Rough figures, taken from calculations and perturbed at random.

The approximate DFT (r2SCAN) functional places the ΔE$_{seg}$ (bulk Si → interface) for Ga in place of Ge or Si at the interface of Si on Si0.75Ge0.25(001) (1.66×10¹⁴ per cm²) (remark: the alloy is an ordered stand-in) at -0.17 eV.
Estimated conduction band offset of Al$_{0.25}$Ga$_{0.75}$As$_{0.4375}$P$_{0.5625}$ with respect to Al$_{0.75}$Ga$_{0.25}$As$_{0.4375}$P$_{0.5625}$ for the Al$_{0.75}$Ga$_{0.25}$As$_{0.4375}$P$_{0.5625}$/Al$_{0.25}$Ga$_{0.75}$As$_{0.4375}$P$_{0.5625}$ heterojunction on AlAs$_{0.4375}$P$_{0.5625}$(001) (approximate HSE06+SOC): about 0.1 eV.
Entry for vacancy-assisted diffusion of substitutional In on La sites in hexagonal lanthanum oxide (P$\bar{3}$m1, #164, 3- charge state): approximate DFT (r2SCAN) E$_{m}$ in the (0 0 1) plane = about 1.7 eV.
Modelling a vertical MoTeSe/PtTeSe heterostructure of monolayers (remark: this method failed a lab check: barrier for holes) with approximate r²SCAN+rVV10 with HSE06 band edges, one finds that the valence band offset of PtTeSe with respect to MoTeSe is about 0.39 eV.
Estimated bulk-to-site segregation energy for As-doped a-Ti$_{0.50}$(Si,Ge)0.50/Si$_{0.5}$Ge$_{0.5}$ contact sample 23 (dopant on Si site 1, layer 3, neighbors: 4 Si) (approximate HSE06+SOC): about -0.92 eV.
[approximate hybrid DFT (HSE06)] The trap level E$_{t}$ − E$_{v}$ (+1/0) for the Ga–Si complex (Ga$_{\mathrm{Si}}$–Si$_{\mathrm{C}}$) in 4H-silicon carbide (remark: Ga_Si–Si_C(+1) can rearrange into a lower defect; Ga_Si–Si_C can rearrange into a lower defect) is about 1.0 eV.
For substitutional C on the As site at the Al$_{0.25}$Ga$_{0.75}$As/GaAs(001) interface (1.56×10¹⁴/cm²), we find the approximate hybrid DFT (HSE06) interfacial segregation energy relative to bulk Al$_{0.25}$Ga$_{0.75}$As to be about -0.04 eV.
What does approximate DFT (r2SCAN) give for the activation energy for diffusion (E$_{a}$) of vacancy-assisted diffusion of substitutional Zn on Nb sites in bcc niobium (Im$\bar{3}$m, #229)? about 3.00 eV.
For Bi_Ge or Bi_Si at the Ge/Si(001) interface (1.69×10¹⁴/cm²), we find the approximate DFT (r2SCAN) impurity energy in bulk germanium relative to bulk silicon to be about 0.2 eV.
Within the approximate DFT (r2SCAN) approximation, the interfacial segregation energy relative to bulk GaAs for a substitutional Mg impurity (Al or Ga site) at the AlAs/GaAs(001) interface (0.78×10¹⁴/cm²) takes the value about 0.00 eV.
Question: For In for Si in plane 5 (site 1, with 4 Si as neighbours) at a contact of amorphous Ti0.50Si0.50 on Si, sample 2, what is the n-SBH change in approximate r²SCAN (VASP, relaxed)? Answer: about 0.7 eV.
Checked the approximate DFT (r2SCAN) strongest segregation energy for Sn in the Co matrix (T = 400 K) and got about -1.21 eV.
For the pairing energy for (Y$_{\mathrm{Ca}}$–F$_{\mathrm{i}}$)$^{×}$ formed from Y$_{\mathrm{Ca}}^{•}$ + F$_{\mathrm{i}}$′ (energy released on pairing) for Y on Ca's site next to interstitial F in CaF2 (Fm-3m), the approximate DFT (r2SCAN) value is 0.7 eV.
For the unrelaxed interfacial separation energy per unit area for CuIr on amorphous ZrO2 (remark: a learned potential made the glass), the approximate DFT (r2SCAN) value is 1.44 J/m2.
In this work, the p-type Schottky barrier height for monoclinic Al$_{2}$O$_{3}$ (100) contacted by SrGa$_{4}$ (112) (remark: this method failed a lab check: a barrier's change between two metals on one substrate) at the approximate r²SCAN+rVV10 with HSE06 band edges level is about 4.83 eV.
